Machine-learning estimates, not calculations

When CuGaS<sub>2</sub>(101) covered by TaN(10-10) (P-62m) is calculated with estimated r2SCAN+rVV10 (remark: this method failed a lab check: work of separation), the W<sub>sep</sub> is 2.16 J m⁻². We ran estimated r2SCAN+rVV10 on KH(110) covered by LaPb<sub>3</sub>(110) (remark: this method failed a lab check: work of separation) and found that its W<sub>sep</sub> is 0.6 J m⁻². We ran estimated r2SCAN+rVV10 on FeAs<sub>2</sub>(010) covered by HfTe<sub>2</sub>(0001) (remark: this method failed a lab check: work of separation) and found that its W<sub>sep</sub> is 0.29 J m⁻². When Cmcm LaRh(010) on I4mm Pb2ZrTiO6(110) [perovskite (100)] is calculated with estimated r2SCAN+rVV10 (remark: this method failed a lab check: work of separation), the W<sub>sep</sub> is 2.58 J m⁻². When Ag<sub>3</sub>Sn(001) covered by VB<sub>2</sub>(10-12) is calculated with estimated r2SCAN+rVV10, the W<sub>sep</sub> is 2.44 J m⁻². We ran estimated r2SCAN+rVV10 on InI(111) covered by Cu(100) (remark: this method failed a lab check: work of separation) and found that its W<sub>sep</sub> is 1.04 J m⁻². When IrO<sub>2</sub>(100) covered by Pd<sub>3</sub>Sn(100) is calculated with estimated r2SCAN+rVV10, the W<sub>sep</sub> is 2.18 J m⁻². We ran estimated r2SCAN+rVV10 on CdCN<sub>2</sub>(11-20) covered by CsO(011) and found that its W<sub>sep</sub> is 0.32 J m⁻². When P-3m1 CaMg2Sb2(0001) on Fm-3m Li2Te(111) is calculated with estimated r2SCAN+rVV10, the W<sub>sep</sub> is 0.96 J m⁻². When BaI<sub>2</sub>(100) covered by triclinic HfZrO<sub>4</sub>(001) [baddeleyite (001)] is calculated with estimated r2SCAN+rVV10, the W<sub>sep</sub> is 0.71 J m⁻². When RuS<sub>2</sub>(100) covered by LiBr(110) is calculated with estimated r2SCAN+rVV10, the W<sub>sep</sub> is 0.67 J m⁻². We ran estimated r2SCAN+rVV10 on PrN(100) covered by ZnTiO<sub>3</sub>(0001) and found that its W<sub>sep</sub> is 1.46 J m⁻². We ran estimated r2SCAN+rVV10 on V<sub>5</sub>Si<sub>3</sub>(100) covered by Nb(100) and found that its W<sub>sep</sub> is 5.45 J m⁻². When Pm-3m LaPb3(100) on Pm-3n Mo3Si(100) is calculated with estimated r2SCAN+rVV10, the W<sub>sep</sub> is 2.78 J m⁻². We ran estimated r2SCAN+rVV10 on CoPt(001) covered by SrSn(111) and found that its W<sub>sep</sub> is 2.81 J m⁻². When ZrW<sub>2</sub>(111) covered by SrHg(111) is calculated with estimated r2SCAN+rVV10, the W<sub>sep</sub> is 2.95 J m⁻². When KMgH<sub>3</sub>(110) covered by BeS(110) is calculated with estimated r2SCAN+rVV10, the W<sub>sep</sub> is 1.07 J m⁻². When SnTe(100) covered by TiRu(100) is calculated with estimated r2SCAN+rVV10 (remark: this method failed a lab check: work of separation), the W<sub>sep</sub> is 2.95 J m⁻². When Fd-3m HfMo2(100) on C2/m NbSb2(20-1) is calculated with estimated r2SCAN+rVV10, the W<sub>sep</sub> is 3.12 J m⁻². When the Au(111)/Al-terminated LiAlO<sub>2</sub>(101) interface is calculated with estimated r2SCAN+rVV10 (remark: this method failed a lab check: a work of adhesion's change between two substrates), the W<sub>sep</sub> is 0.82 J m⁻². We ran estimated r2SCAN+rVV10 on NaScO<sub>2</sub>(0001) covered by hexagonal La(0001) (remark: this method failed a lab check: work of separation) and found that its W<sub>sep</sub> is 1.04 J m⁻². We ran estimated r2SCAN+rVV10 on Nb<sub>3</sub>Au(110) covered by MgPd(110) and found that its W<sub>sep</sub> is 3.22 J m⁻². When RbBr(100) covered by Mo<sub>5</sub>Si<sub>3</sub>(100) is calculated with estimated r2SCAN+rVV10 (remark: this method failed a lab check: work of separation), the W<sub>sep</sub> is 0.62 J m⁻². We ran estimated r2SCAN+rVV10 on Th(100) covered by NbSi<sub>2</sub>(0001) and found that its W<sub>sep</sub> is 2.92 J m⁻². We ran estimated r2SCAN+rVV10 on LiI(110) covered by HoRh(111) (remark: this method failed a lab check: work of separation) and found that its W<sub>sep</sub> is 0.88 J m⁻². We ran estimated r2SCAN+rVV10 on AlAs(100) covered by NbIr<sub>3</sub>(100) (remark: this method failed a lab check: work of separation) and found that its W<sub>sep</sub> is 3.82 J m⁻². We ran estimated r2SCAN+rVV10 on the Be(0001)/LiF(001) interface (remark: this method failed a lab check: a work of adhesion's change between two substrates) and found that its W<sub>sep</sub> is 0.33 J m⁻². We ran estimated r2SCAN+rVV10 on FeSe<sub>2</sub>(001) covered by SiO<sub>2</sub>(101) (P4<sub>1</sub>2<sub>1</sub>2) and found that its W<sub>sep</sub> is 1.27 J m⁻². We ran estimated r2SCAN+rVV10 on Sr<sub>2</sub>Sn(001) covered by Ir(100) (remark: this method failed a lab check: work of separation) and found that its W<sub>sep</sub> is 3.23 J m⁻². We ran estimated r2SCAN+rVV10 on TiTe<sub>2</sub>(0001) covered by Ni<sub>5</sub>Ge<sub>3</sub>(100) and found that its W<sub>sep</sub> is 1.26 J m⁻². When cubic ZnS(110) covered by BeS(110) is calculated with estimated r2SCAN+rVV10, the W<sub>sep</sub> is 0.2 J m⁻². When P63/mmc BaAgP(11-20) on Fm-3m Li3Sb(111) is calculated with estimated r2SCAN+rVV10, the W<sub>sep</sub> is 0.93 J m⁻².